Properties predicted by machine learning for known or invented materials (not first-principles results).

BaMg2MoN4 (No. 31)
functional: ML-DFT (r2SCAN)
hole mass: 2.08 m_e

SrLa2Fe9 (R-3m), (02-21) surface
functional: ML-DFT (r2SCAN)
work function: 2.94 eV

MgAl2Si2O8 (P-1)
functional: ML-DFT (r2SCAN)
static dielectric constant: 5.59

BaS2 (barium disulfide) (No. 15), Br replacing S
functional: ML-r²SCAN+rVV10 with HSE06 band edges
remark: further charges may be stable
transition level above valence band (+1/0): 1.51 eV

amorphous Bi–Te (25 at.% Bi and 75 at.% Te)
functional: ML-r²SCAN+D3
remark: a learned potential made the glass
estimated gap without tail states: 0.99 eV

KCd4AsP2 (No. 9), temperature: 300
functional: ML-r²SCAN+rVV10
mean lattice thermal conductivity with one isotope of each element at 300 K by the Boltzmann equation in r2SCAN: 0.81 W/(m K)

interface of InP with In0.5Al0.5As0.75P0.25, strained to InAs (001)
functional: ML-HSE06+SOC
remark: this method failed a lab check
electron barrier from the first layer into the second: 0.27 eV

ordered CdTe0.75Se0.25 (No. 215), Tb replacing Cd
functional: ML-r²SCAN+rVV10 with HSE06 band edges
remark: further charges may be stable; 4f levels left out
transition level above valence band (+1/0): 1.43 eV

La3W3O11 (No. 201), neutral O vacancy, in the oxygen-rich limit
functional: ML-DFT (r2SCAN)
formation energy: 5.35 eV

Cs4Hg3ZnIn2Al2Te12 (No. 15)
functional: ML-r²SCANh
formation energy: -0.78 eV per atom

CsNaMgCl3Br (No. 62)
functional: ML-DFT (r2SCAN)
static dielectric constant: 6.9

Ti3AlVN3 (No. 1)
functional: ML-r²SCAN+rVV10
shear modulus: 148 GPa

stack with a mixed oxide of thorium (75%) and calcium (25%) between amorphous SiO2 and amorphous HfO2
functional: ML-DFT (r2SCAN)
remark: a learned potential made the glass; this method failed a lab check; the HfO2 is largely crystalline
threshold shift: -0.536 V

Mn4Cu3 (No. 139)
functional: ML-DFT (r2SCAN)
plasma frequency: 4.12 eV

(010) CaBeSi surface (No. 9)
functional: ML-DFT (r2SCAN)
surface energy: 1.23 J/m²

Bi2AsS2 (C2/m), interstitial H
functional: ML-hybrid DFT (HSE06)
remark: further charges may be stable
transition level above valence band (+1/0): 0.64 eV